Surrogate-model predictions

According to ML-estimated r2SCAN+rVV10, cubic SrO (100) on perovskite KMgH3 (100) has a work of separation of 0.24 J/m^2. At the ML-estimated r2SCAN+rVV10 level, β′-TaRu (110) on orthorhombic SrRuO3 (010) shows a work of separation of 5.02 J/m^2. At the ML-estimated r2SCAN+rVV10 level, cubic PrB6 (111) on rhombohedral PtTe (0001) shows a work of separation of 0.67 J/m^2. At the ML-estimated r2SCAN+rVV10 level, Fd-3m Fe3O4(110) on I41md NbP(001) shows a work of separation of 3.05 J/m^2.